Estimated by a model fitted to DFT

Task: estimate the ML-estimated r2SCAN+rVV10 result for sodium(110) grown on diplatinum silicide (112).
Answer: work of separation 1.95 J/m²

Task: estimate the ML-estimated r2SCAN+rVV10 result for molybdenum monocarbide (11-20) grown on Ni₃Sn₄(100).
Answer: work of separation 4.21 J/m²

Task: estimate the ML-estimated r2SCAN+rVV10 result for lead tungstate (101) covered by CuAu(101) (remark: this method failed a lab check: a work of adhesion's change between two substrates).
Answer: work of separation 0.55 J/m²

Task: estimate the ML-estimated r2SCAN+rVV10 result for chromium tetraboride (101) grown on protactinium(110).
Answer: work of separation 4.18 J/m²

Q: What does ML-estimated r2SCAN+rVV10 give for strontium(10-10) grown on ferroelectric orthorhombic hafnium oxide (100) (remark: this method failed a lab check: work of separation)?
A: The work of separation is 1.21 J/m².

Q: What does ML-estimated r2SCAN+rVV10 give for aluminum tantalate (010) grown on Ca₃PN(110)?
A: The work of separation is 0.99 J/m².

Task: estimate the ML-estimated r2SCAN+rVV10 result for nickel nitride (10-11) grown on ruthenium aluminide (100).
Answer: work of separation 4.99 J/m²

Task: estimate the ML-estimated r2SCAN+rVV10 result for Li₂CeP₂(0001) grown on LaOS(110).
Answer: work of separation 0.92 J/m²

Q: What does ML-estimated r2SCAN+rVV10 give for RbTbSe₂(11-20) grown on praseodymium oxysulfide (0001)?
A: The work of separation is 0.69 J/m².

Q: What does ML-estimated r2SCAN+rVV10 give for P63/mmc Ti(10-11) on R-3m Pt3Te4(0001)?
A: The work of separation is 2.42 J/m².

Task: estimate the ML-estimated r2SCAN+rVV10 result for CuAu₃(111) grown on ZrRu(100).
Answer: work of separation 3.64 J/m²

Task: estimate the ML-estimated r2SCAN+rVV10 result for R3m NiS(02-21) on P4/mmm CoPt(001).
Answer: work of separation 3.3 J/m²